Crystal & Space group & System & Theory & Remark & Result \\
\hline
Fe-B-Co amorphous alloy (11 at.% B and 10 at.% Co, balance Fe) & - & - & ML-DFT-r2SCAN & a learned potential made the glass & density 7.60 g/cm^3 \\
amorphous Y41Al59 & - & - & ML-r²SCAN+rVV10 & a learned potential made the glass & formation energy per atom (E$_{form}$) -0.34 eV atom⁻¹ \\
tetragonal platinum & #139 & Au at infinite dilution & ML-DFT-r2SCAN & - & solution energy relative to the elemental solute 0.28 eV \\
hexagonal Bi$_2$Fe$_3$Si & #194 & - & ML-r²SCAN, from the Fermi surface & - & mean intraband plasma frequency 3.43 eV \\
crystalline HfPtC$_2$ gate electrode on a-HfO$_2$, with 4.5 interfacial O atoms per nm² & - & - & ML-DFT-r2SCAN & a learned potential made the glass & unrelaxed work of separation 3.45 J m-2 \\
tetragonal Ga$_2$Zn & #139 & - & ML-DFT-r2SCAN & - & ρ(300 K) 8.7 μΩ-cm \\
a-Te-Si-Se-Ga (11 at.% Si, 7 at.% Se and 4 at.% Ga, balance Te) & - & - & an ML model of a learned potential & - & density 5.14 g/cm^3 \\
tetragonal ordered MgSn$_{0.4375}$Ge$_{0.5}$Si$_{0.0625}$P$_2$ & #82 & - & ML-DFT-r2SCAN & - & effective mass of holes 0.86 m₀ \\
PtGe$_2$ contact on AlP(001) & - & - & ML-r²SCAN with HSE06 band edges & this method failed a lab check & Φ$_{Bn}$ 0.88 eV \\
monolayer WSSe (S side down) on Au(111) & - & - & ML-r²SCAN+rVV10 with HSE06 band edges & this method failed a lab check & Φ$_{Bn}$ 0.62 eV \\
1L-SnS contacted by IrO$_2$(110) & - & - & ML-r²SCAN+rVV10 with HSE06 band edges & this method failed a lab check & Φ$_{Bn}$ 1.14 eV \\
LaAl$_{0.5}$Sc$_{0.5}$O$_3$/PbSnO$_3$ on a (001) SrZr$_{0.75}$Sn$_{0.25}$O$_3$ substrate & - & - & an ML model of a dielectric-dependent hybrid+SOC & this method failed a lab check & barrier height for holes going from the first layer to the second layer -0.55 eV \\